Estimated by a model fitted to DFT

polar orthorhombic HfO2, 1NN complex of Cu at a site normally held by Hf with the Ta_Hf substitutional defect by estimated HSE06 → binding energy (positive if they attract) (Cu_Hf(-3) + Ta_Hf(-5) → Cu_Hf–Ta_Hf(-8)) -1.36 eV